Approximate values: calculated results with some random noise added.

The entry for diffusion of Zn-site Sc via Zn vacancies in zinc blende ZnS (-1 charge state) records the approximate DFT (r2SCAN) migration barrier (in all three dimensions) as 1.99 eV.
Within approximate DFT (r2SCAN), the segregation energy at the deepest site for Cd in Ta at 550 K comes to about -0.32 eV.
In approximate DFT (r2SCAN), the transition level above valence band (-1/-3) associated with Ga on Al's site next to interstitial N in wurtzite AlN (P63mc) is 4.75 eV.
Going by approximate DFT (r2SCAN), the unrelaxed work of separation for largely disordered IrSc on amorphous ZrO2 with 4.5 O/nm² between them (remark: a learned potential made the glass) should be about 4.0 J/m².
Approximate PBE0 predicts the binding energy (positive if they attract) (Ga_Al(0) + Ge_Al(-1) → Ga_Al–Ge_Al(-1)) for a Ga_Al-Ge_Al pair in wurtzite aluminum nitride to be -0.18 eV.
The transition level above valence band (+1/0) that approximate DFT (r2SCAN) assigns to a N_O-V_O pair in low quartz (silicon dioxide) (remark: N_O–v_O(+1) has rearranged away from the named sites; N_O–v_O(0) has rearranged away from the named sites) is 3.5 eV.
For the energy relative to the main interface site (in place of P, in the interior of In0.5Al0.5P) for substitutional N on the P site at the In0.5Al0.5P/In0.5Ga0.5P(001) interface (sheet concentration of 1.55×10¹⁴ atoms/cm²), the approximate hybrid DFT (HSE06) value is 0.00 eV.
System: silicon contacted by amorphous Co0.50Si0.50 (sample 3) with Ga in place of Si at site 4 of plane 3 (4 neighboring Si atoms); functional: approximate r²SCAN (VASP, unrelaxed); shift of the electron barrier: about 0.5 eV.
What does approximate hybrid DFT (HSE06) give for the metastable transition level below conduction band (0/-1) of the Hf_La defect in A-lanthana (remark: a level of Hf_La(0) may be missing)? 0.40 eV.
The short answer is that the approximate DFT (r2SCAN) migration barrier (in all three dimensions) for diffusion of P-site S via P vacancies in zinc blende gallium(III) phosphide (-2 charge state) is about 3.48 eV.
The short answer is that the approximate r²SCAN with hybrid band edges electron barrier for amorphous Ge0.9Hf0.1O1.22N0.52 on 4H-SiC (remark: a learned potential made the glass; this method failed a lab check: barrier for electrons) is about 0.0 eV.
